Machine-learning estimates, not calculations

formula  functional  remark  interfacial work of separation [J m⁻²]
InGaN₂(100) [wurtzite (11-20)] covered by Mo₂GaC(0001)  ML-predicted r²SCAN+rVV10  this method failed a lab check: work of separation  3.55